At the ML-DFT (r2SCAN) level, orthorhombic Mg2CaSrGe2 [Ima2, orthorhombic] shows an effective mass of electrons of 0.32 m_0.